Surrogate-model predictions

Q: What does surrogate HSE06 give for a nearest-neighbor pair of a vacancy on the gallium site and substitutional strontium on the gallium sublattice in zinc-blende GaP (F-43m) (remark: shallow levels aren't counted)?
A: The position of the 0/-1 level above the VBM is 0.75 eV.

Q: What does ML-HSE06 give for the nearest-neighbour configuration of the V_Al defect and the Ba-on-Al substitution in wurtzite AlN (remark: shallow levels aren't counted)?
A: The ε(-3/-4) − E_V is 3.63 eV.

Task: estimate the estimated HSE06 result for a nearest-neighbor pair of Li substituting for B and substitutional Be on the B sublattice in cubic BN (remark: shallow levels aren't counted).
Answer: ε(-2/-3) referenced to the valence band edge 3.04 eV

Task: estimate the ML-predicted HSE06 result for a vacancy left by a missing Zn atom and an interstitial Fe atom on neighbouring sites in zinc-blende ZnSe (remark: shallow levels aren't counted).
Answer: ε(+2/+1) referenced to the valence band edge 0.12 eV